Estimated by a model fitted to DFT

[ML-estimated r2SCAN+rVV10] P-3m1 Ce2N2Se(01-11) on Fm-3m LiH(100): work of separation (WoS) = 0.6 J/m²
[ML-estimated r2SCAN+rVV10] Fm-3m VH2(110) on R-3m RbTmS2(10-14) (remark: this method failed a lab check: work of separation): work of separation (WoS) = 1.3 J/m²
[ML-estimated r2SCAN+rVV10] Na(110) (Im-3m) grown on TiSi2(111) (Fddd): work of separation (WoS) = 1.2 J/m²
[ML-estimated r2SCAN+rVV10] ZnO(11-20) (P63mc) grown on FeS2(100) (Pa-3): work of separation (WoS) = 1.9 J/m²
[ML-estimated r2SCAN+rVV10] NdZn(100) (Pm-3m) grown on HfH2(112) (I4/mmm): work of separation (WoS) = 2.3 J/m²
[ML-estimated r2SCAN+rVV10] TiH2(101) (I4/mmm) grown on TlInTe2(110) (I4/mcm) (remark: this method failed a lab check: work of separation): work of separation (WoS) = 1 J/m²
[ML-estimated r2SCAN+rVV10] HfB2(10-11) (P6/mmm) grown on Ta(100) (Im-3m): work of separation (WoS) = 4.1 J/m²
[ML-estimated r2SCAN+rVV10] Fm-3m Al(111) on P4/mmm K2PdCl4(001) (remark: this method failed a lab check: work of separation): work of separation (WoS) = 0.2 J/m²
[ML-estimated r2SCAN+rVV10] Pm-3m Sc3InN(100) on Fm-3m VN(100): work of separation (WoS) = 2.7 J/m²
[ML-estimated r2SCAN+rVV10] ErMg(111) (Pm-3m) grown on InSe(0001) (R3m) (remark: this method failed a lab check: work of separation): work of separation (WoS) = 2.4 J/m²
[ML-estimated r2SCAN+rVV10] NbB(111) (Cmcm) grown on PdCoO2(01-12) (R-3m): work of separation (WoS) = 3.1 J/m²
[ML-estimated r2SCAN+rVV10] HfGeO4(112) (I41/a) grown on LuVO4(100) (I41/amd): work of separation (WoS) = 1.7 J/m²
[ML-estimated r2SCAN+rVV10] TaO2(110) (P42/mnm) grown on NaN3(01-12) (R-3m) (remark: this method failed a lab check: work of separation): work of separation (WoS) = 0.8 J/m²
[ML-estimated r2SCAN+rVV10] PdSb2(100) (Pa-3) grown on SrTl(100) (Pm-3m): work of separation (WoS) = 1.6 J/m²
[ML-estimated r2SCAN+rVV10] Hf(10-11) (P63/mmc) grown on PtIn2(110) (Fm-3m): work of separation (WoS) = 3 J/m²
[ML-estimated r2SCAN+rVV10] Zr3Si(110) (P42/n) grown on Pd4S(100) (P-421c): work of separation (WoS) = 4.8 J/m²
[ML-estimated r2SCAN+rVV10] ZrRu(110) (Pm-3m) grown on K2PtS2(011) (Immm) (remark: this method failed a lab check: work of separation): work of separation (WoS) = 1.1 J/m²
[ML-estimated r2SCAN+rVV10] Ho(0001) (P63/mmc) grown on Li(110) (Im-3m): work of separation (WoS) = 1.5 J/m²
[ML-estimated r2SCAN+rVV10] Pm-3n W(100) on I41/a CaMoO4(001) (remark: this method failed a lab check: work of separation): work of separation (WoS) = 2.3 J/m²
[ML-estimated r2SCAN+rVV10] Ta2AlC(0001) (P63/mmc) grown on RbLuO2(10-14) (R-3m) (remark: this method failed a lab check: work of separation): work of separation (WoS) = 0.9 J/m²
[ML-estimated r2SCAN+rVV10] I4/mmm Ca4P2O(001) on Cmcm KCuO2(010): work of separation (WoS) = 0.9 J/m²
[ML-estimated r2SCAN+rVV10] Ir(110) (Fm-3m) grown on RhSi(111) (P213): work of separation (WoS) = 4.5 J/m²
[ML-estimated r2SCAN+rVV10] Fm-3m Rh(100) on P-3m1 Ge2As2Te5(0001) (remark: this method failed a lab check: work of separation): work of separation (WoS) = 2.3 J/m²
[ML-estimated r2SCAN+rVV10] Rb2TeCl6(100) (Fm-3m) grown on KF(100) (Fm-3m): work of separation (WoS) = 0.2 J/m²